Estimated by a model fitted to DFT

{"formula": "P4mm PbTiO3(100) on Pmc21 InGaN2(100) [wurtzite (11-20)]", "xc": "surrogate r²SCAN+rVV10", "work of separation [J/m²]": 2.68}
{"formula": "pentaniobium trisilicide (101) [I4/mcm]/nickel diantimonide (010) [Pnnm] junction", "xc": "surrogate r²SCAN+rVV10", "work of separation [J/m²]": 2.39}
{"formula": "Pm-3n V3Sb(110) on P42/nmc ZrO2(001)", "xc": "surrogate r²SCAN+rVV10", "remark": "this method failed a lab check: work of separation", "work of separation [J/m²]": 2.71}
{"formula": "P42/nmc HfO2(001) on C2/m SrBi2O4(100)", "xc": "surrogate r²SCAN+rVV10", "work of separation [J/m²]": 0.61}
{"formula": "Pd3Sn(110) [Pm-3m]/copper gallium diselenide (101) [I-42d] junction", "xc": "surrogate r²SCAN+rVV10", "remark": "this method failed a lab check: work of separation", "work of separation [J/m²]": 1.55}
{"formula": "iridium(111) [Fm-3m]/CaZn2As2(0001) [P-3m1] junction", "xc": "surrogate r²SCAN+rVV10", "remark": "this method failed a lab check: work of separation", "work of separation [J/m²]": 2.26}
{"formula": "barium magnesium fluoride (010) [Cmc21]/AgScO2(0001) [R-3m] junction", "xc": "surrogate r²SCAN+rVV10", "work of separation [J/m²]": 0.73}
{"formula": "Cmcm Pd3S(001) on P4/nbm BaAl2Te4(100)", "xc": "surrogate r²SCAN+rVV10", "remark": "this method failed a lab check: work of separation", "work of separation [J/m²]": 1.16}